Machine-learning estimates for known or invented materials (not simulated directly)

(111) tetragonal V₄Fe₅Zn surface (P4/mmm) by ML-DFT-r2SCAN → r2SCAN-calculated fluorine adsorption energy ΔE_F -2.02 eV
(001) monoclinic TiNi₆Nb₅ surface (P2/m) by ML-RPBE → RPBE Ead(HCOO) -2.19 eV